Predictions of a model fitted to DFT for possibly hypothetical materials.

1. Ga6Zn3As4S12 (No. 11), Zn-on-As antisite (ZnAs), in the growth that favours it most: ML-r2SCAN with HSE06 band edges (remark: further charges may be stable) ΔHf (EF = E_VBM + Eg/2) 1.44 eV
2. AgGaP2Se6 (P-31c), O on Se's site, in the growth that favours it most: ML-r2SCAN+rVV10 with HSE06 band edges (remark: further charges may be stable) ΔHf (EF = E_VBM + Eg/2) 0.81 eV
3. Sc4In2O9 (No. 165), Pb-for-O substitution (PbO), in the growth that favours it most: ML-r2SCAN with HSE06 band edges (remark: further charges may be stable) ΔHf (EF = E_VBM + Eg/2) 4.61 eV
4. Bi4Al2O9 (No. 14), Pm-for-Bi substitution (PmBi), in the growth that favours it most: ML-r2SCAN with HSE06 band edges (remark: further charges may be stable) ΔHf (EF = E_VBM + Eg/2) 0.36 eV